Ni2HgGeTeS3 [Cm, #8] by ML-DFT-r2SCAN => isochoric specific heat at 298 K 0.297 J/(g K)
BaCoS2 [P2_1/m, #11] by ML-r2SCAN+rVV10 => isochoric specific heat at 298 K 0.358 J/(g K)
Bi4SnO8 [C2/m, #12] by ML-DFT-r2SCAN => isochoric specific heat at 298 K 0.249 J/(g K)
CoGe7 [P31m, #157] by ML-DFT-r2SCAN => isochoric specific heat at 298 K 0.326 J/(g K)
Ho3CuSiS7 [P6_3, #173] by ML-DFT-r2SCAN => isochoric specific heat at 298 K 0.332 J/(g K)
Sm(TeO4)(OH) [P2_1/c, #14] by ML-DFT-r2SCAN => isochoric specific heat at 298 K 0.397 J/(g K)
Al5P3S3 [Pmm2, #25] by ML-DFT-r2SCAN => isochoric specific heat at 298 K 0.682 J/(g K)
CsSc(SeO3)2 [P6_3mc, #186] by ML-DFT-r2SCAN => isochoric specific heat at 298 K 0.451 J/(g K)
Mg2ZrBr3 [Cmc21] by ML-DFT-r2SCAN => isochoric specific heat at 298 K 0.381 J/(g K)
MnGe3Te4 [R3m, #160] by ML-r2SCAN+rVV10 => isochoric specific heat at 298 K 0.247 J/(g K)
La3Ta2C6 [I4/mmm, #139] by ML-DFT-r2SCAN => isochoric specific heat at 298 K 0.249 J/(g K)
BSiF6 [R-3, #148] by ML-r2SCAN+U => isochoric specific heat at 298 K 0.912 J/(g K)
LiCrSe2S2 [P4/mcc] by ML-DFT-r2SCAN => isochoric specific heat at 298 K 0.490 J/(g K)
Cu2HgSrS4 [I-42m, #121] by ML-r2SCAN+rVV10 => isochoric specific heat at 298 K 0.340 J/(g K)
Pb4Zr3TiO12 [Cm] by ML-DFT-r2SCAN => isochoric specific heat at 298 K 0.305 J/(g K)
Mg2SeS [P3m1, #156] by ML-DFT-r2SCAN => isochoric specific heat at 298 K 0.562 J/(g K)
Be3Cd3Ge2Se2O6 [P21] by ML-DFT-r2SCAN => isochoric specific heat at 298 K 0.400 J/(g K)
Mg3Ta3Al5ZnRu8 [I4/m] by ML-DFT-r2SCAN => isochoric specific heat at 298 K 0.274 J/(g K)
BaCaMg2F8 [I-4, #82] by ML-DFT-r2SCAN => isochoric specific heat at 298 K 0.688 J/(g K)
TiC2O4 [C2/c, #15] by ML-r2SCAN+rVV10 => isochoric specific heat at 298 K 0.782 J/(g K)
YCuSe2 [P2_1/c, #14] by ML-r2SCAN+rVV10 => isochoric specific heat at 298 K 0.307 J/(g K)
FrUO3F [Imma, #74] by ML-DFT-r2SCAN => isochoric specific heat at 298 K 0.245 J/(g K)
scandium sesquisulfide (Sc2S3) [R-3, #148] by ML-DFT-r2SCAN => isochoric specific heat at 298 K 0.604 J/(g K)
YCeTe2Se [R3m] by ML-r2SCAN+rVV10 => isochoric specific heat at 298 K 0.217 J/(g K)